Machine-learning estimates, not calculations

1. Fddd TiGe2(111) on R-3m Sr2NI(10-14): ML-predicted r²SCAN+rVV10 (remark: this method failed a lab check: work of separation) work of interfacial separation 0.98 J m-2
2. Pm-3m YAg(111) on Fm-3m LaMg3(111): ML-predicted r²SCAN+rVV10 work of interfacial separation 2.38 J m-2
3. V₆C₅(0001) deposited on Sb₂Te(0001): ML-predicted r²SCAN+rVV10 work of interfacial separation 1.21 J m-2
4. Co(0001)/TaN-terminated TaN(0001) (ε-TaN structure) interface: ML-predicted r²SCAN+rVV10 (remark: this method has passed no lab check, and failed one on pairs that react) work of separation (WoS) 2.74 J m-2
5. SiO₂(100) (I4̄2d) deposited on FeSe₂(010): ML-predicted r²SCAN+rVV10 work of interfacial separation 1.6 J m-2
6. V(110)/ReB₂(112̄0) (rhenium diboride type) interface: ML-predicted r²SCAN+rVV10 (remark: this method has passed no lab check, and failed one on pairs that react) work of separation (WoS) 6.09 J m-2
7. cubic LaAlO₃(110) deposited on GdGaO₃(100): ML-predicted r²SCAN+rVV10 work of interfacial separation 3.4 J m-2
8. PbBr₂(001) deposited on RbLuSe₂(112̄0): ML-predicted r²SCAN+rVV10 work of interfacial separation 0.7 J m-2
9. Hf₂Si(211) deposited on Zn(0001): ML-predicted r²SCAN+rVV10 work of interfacial separation 2.55 J m-2
10. Cr₂AlC(101̄0) deposited on BeTe(110): ML-predicted r²SCAN+rVV10 (remark: this method failed a lab check: work of separation) work of interfacial separation 0.67 J m-2
11. ZnAl₂Te₄(100) deposited on BaHfN₂(001): ML-predicted r²SCAN+rVV10 work of interfacial separation 0.45 J m-2
12. PbS(100) deposited on RbHoO₂(0001): ML-predicted r²SCAN+rVV10 work of interfacial separation 0.26 J m-2
13. V₃Si(110) deposited on β-Co(100): ML-predicted r²SCAN+rVV10 work of interfacial separation 4.75 J m-2
14. YbIn(110) deposited on HgCdTe₂(112) [zincblende (110)]: ML-predicted r²SCAN+rVV10 (remark: this method failed a lab check: work of separation) work of interfacial separation 1.3 J m-2
15. Ni₃Ge(111) deposited on Ta₂Si(112): ML-predicted r²SCAN+rVV10 work of interfacial separation 4.5 J m-2
16. V₃Si(100) deposited on ScB₂(101̄1): ML-predicted r²SCAN+rVV10 work of interfacial separation 4.32 J m-2
17. Ir(111)/WSi₂(110) (molybdenum disilicide type) interface: ML-predicted r²SCAN+rVV10 (remark: this method has passed no lab check, and failed one on pairs that react) work of separation (WoS) 4.75 J m-2
18. La(111) on Ta2B(101) (CuAl2 structure): ML-predicted r²SCAN+rVV10 (remark: this method has passed no lab check, and failed one on pairs that react) work of separation (WoS) 3.1 J m-2
19. Sm₂O₂Se(011̄1) deposited on GeSe(100): ML-predicted r²SCAN+rVV10 work of interfacial separation 0.34 J m-2
20. Pm-3m RuAl(111) on Pmmn Ag3Sn(001): ML-predicted r²SCAN+rVV10 work of interfacial separation 3.25 J m-2
21. BiO₂(100) deposited on Rb₂Se(110): ML-predicted r²SCAN+rVV10 work of interfacial separation 0.92 J m-2
22. SrBiO₃(010) deposited on BaZrO₃(110): ML-predicted r²SCAN+rVV10 work of interfacial separation 2.39 J m-2
23. Cu₃Al(021) deposited on Ga₂Te₅(101): ML-predicted r²SCAN+rVV10 (remark: this method failed a lab check: work of separation) work of interfacial separation 1.11 J m-2
24. RbAu(110) deposited on MgSe(100): ML-predicted r²SCAN+rVV10 work of interfacial separation 0.54 J m-2
25. Fd-3m LaPt2(110) on F-43m ZnSe(100): ML-predicted r²SCAN+rVV10 (remark: this method failed a lab check: work of separation) work of interfacial separation 1.49 J m-2
26. P21/m HfTe3(001) on Fm-3m LaMg3(100): ML-predicted r²SCAN+rVV10 work of interfacial separation 1.69 J m-2
27. Pt(110) deposited on PdTe(101̄0): ML-predicted r²SCAN+rVV10 work of interfacial separation 2.43 J m-2
28. ZrRu(110) deposited on Ca₃SiO(100): ML-predicted r²SCAN+rVV10 (remark: this method failed a lab check: work of separation) work of interfacial separation 1.48 J m-2
29. SrHg(100) deposited on Y₂MoO₆(100): ML-predicted r²SCAN+rVV10 (remark: this method failed a lab check: work of separation) work of interfacial separation 2.16 J m-2
30. Cu(111) deposited on Nb₃Sn(110): ML-predicted r²SCAN+rVV10 work of interfacial separation 3.62 J m-2
31. Fm-3m YH2(110) on I4/mmm TiGa3(001): ML-predicted r²SCAN+rVV10 work of interfacial separation 1.71 J m-2
32. LaPt₂(110) deposited on MgTe(112̄0): ML-predicted r²SCAN+rVV10 (remark: this method failed a lab check: work of separation) work of interfacial separation 1.31 J m-2